Surrogate-model predictions for materials that may not exist

We ran ML-r2SCAN+rVV10 on C6H6KLiO7 in P-1 and found that its shear elastic modulus is 12 GPa.
We ran ML-r2SCAN on a ZrMo2/InGaAs2(110) Schottky junction and found that its energy per unit interface area is 0.2 J/m2.